Values estimated by a neural network for materials that may not exist (not simulated directly):

Crystal  Symmetry  Case  Functional  Remark  Result
Be2CuBS4  I-42m  B antisite on the Cu site, in the growth regime where the defect forms most readily  ML-r2SCAN+rVV10 with HSE06 band edges  further charges may be stable  defect formation energy at mid-gap 3.15 eV
InAlP (In content 68.75%)–In0.5Al0.1875Ga0.3125P heterointerface, coherently strained to (001)-oriented GaAs  -  -  ML-HSE06 + spin-orbit coupling  this method failed a lab check  conduction band offset (In0.5Al0.1875Ga0.3125P relative to In0.6875Al0.3125P) 0.00 eV
CoSn2 on InGaP2(001)  -  -  ML-r2SCAN  -  γ_int 0.61 J/m2
Pb8Zr7TiO24  Pm-3m  Ti vacancy, in the growth that favours it most  ML-r2SCAN+rVV10 with HSE06 band edges  further charges may be stable  defect formation energy at mid-gap 0.86 eV
interface between Au(001) and Sc2O3(110) (bixbyite structure)  -  -  ML-r2SCAN+rVV10 with HSE06 band edges  -  barrier height Φ_Bn 3.09 eV
AlGaN (Al content 18.75%)–In0.25Al0.125Ga0.625N heterointerface, coherently strained to (0001)-oriented GaN  -  -  ML-HSE06 + spin-orbit coupling  this method failed a lab check  valence band offset (Al0.1875Ga0.8125N relative to In0.25Al0.125Ga0.625N) -0.33 eV
Ag3CuMn8Sc24  Immm  -  ML-r2SCAN  -  predicted band-gap energy 0.00 eV
KCaI3  R3c  -  ML-r2SCAN+rVV10, without spin-orbit coupling, averaged at 300 K, over all directions  -  average hole effective mass 3.11 m_0
TlKO2  R-3m  Va_K migration, ion charge: 1, path: the easiest  ML-r2SCAN on a learned potential's paths  -  migration energy barrier 0.55 eV
amorphous Ge70Ti30 oxynitride with 16% N  -  -  ML-r2SCAN  a learned potential made the glass  energy of formation per atom -2.09 eV/atom
Ca2TlNaCl6  R3  -  ML-r2SCAN+rVV10  -  effective mass of electrons 1.40 m_0
interface between Hf3Rh5 and CdSe(0001)  -  -  ML-r2SCAN with HSE06 band edges  this method failed a lab check  barrier height Φ_Bn -0.39 eV
Nb4CuSi8  F-43m  (100) surface plane  ML-RPBE  -  RPBE-calculated adsorption energy E_ads for CO -1.27 eV
cubic ZrO2(110) on an orthorhombic FeSe2(010) substrate  -  -  ML-r2SCAN+rVV10  this method failed a lab check  work of separation 0.70 J/m2
BiHoS3  Pnma  T = 300 K  ML-r2SCAN+rVV10  -  lattice thermal conductivity κ_pure of isotopically pure material 1.94 W/(m K)
amorphous Se73Al22La5 oxynitride with 10% N  -  -  ML-r2SCAN  a learned potential made the glass  energy of formation per atom -1.84 eV/atom
Zn7Pd3  C2/m  neutral vacant Pd site, Pd-rich  ML-r2SCAN  -  ΔE_f 1.49 eV
NiEu2Ba4Ge2O12  P21  -  ML-r2SCAN  -  predicted band-gap energy 0.39 eV
amorphous Si43La31Mg26 oxynitride with 13% N  -  -  ML-r2SCAN+rVV10  a learned potential made the glass  ρ 4.22 g/cm3
amorphous arsenic-tellurium-sulfur (31 at.% As, 42 at.% Te and 27 at.% S)  -  -  ML-r2SCAN+D3  a learned potential made the glass  predicted gap without tail states 1.22 eV
cubic HfN(100)/orthorhombic perovskite KNbO3(100) contact, lattice match 2  -  -  ML-r2SCAN+rVV10 with HSE06 band edges  this method failed a lab check  barrier height Φ_Bn 0.02 eV
InMg2AgS4  Cm  -  ML-r2SCAN+rVV10  -  effective mass of electrons 0.243 m_0
a-ZrO2 with a largely disordered BaRu metal gate  -  -  ML-r2SCAN  a learned potential made the glass  unrelaxed work of separation 3.03 J/m2
orthorhombic Na2S5(110) on an orthorhombic perovskite BaTiO3(100) substrate  -  -  ML-r2SCAN+rVV10  this method failed a lab check  work of separation 0.56 J/m2
BaZr2SiSnO9  P21/m  (010) surface plane, from the bulk band edges  ML-r2SCAN  -  ionization potential (IP) 7.06 eV
stannite copper zinc tin sulphide  -  N replacing S  ML-DD-RSH-CAM  further charges may be stable  E(1−/0) - E_VBM 1.26 eV
Cd4Te3SO12  R32  -  ML-r2SCAN  -  compression modulus 70 GPa
GaAg2Ba  P63/mmc  -  ML-r2SCAN  -  free-carrier plasma frequency 4.93 eV
In(001)/ML PtSe2  -  -  ML-r2SCAN+rVV10  -  unrelaxed work of separation W_sep 0.51 J/m2
amorphous Bi24Si11Te59Se6  -  -  ML-r2SCAN+rVV10  a learned potential made the glass  tensile modulus 19.4 GPa
Al4YC3N  C2/m  (201) surface plane  ML-RPBE  -  RPBE-calculated adsorption energy E_ads for CO -1.26 eV
hexagonal BaAgSb(10-10) on a TiO2(110) (P42/mnm) substrate  -  -  ML-r2SCAN+rVV10  this method failed a lab check  work of separation 0.70 J/m2